According to ML-DFT-r2SCAN, Sr4FeSn12Rh3 (P-3m1) has a width of hyperbolic range of 0.000 eV. According to ML-DFT-r2SCAN, Nb3IrPt2 (P4/mmm, no. 123) has a width of hyperbolic range of 0.000 eV. At the ML-DFT-r2SCAN level, Sc3PdMn2 (P-3m1, no. 164) shows a width of hyperbolic range of 0.000 eV. According to ML-DFT-r2SCAN, PrPt2Au2 (I4/mmm) has a width of hyperbolic range of 0.000 eV.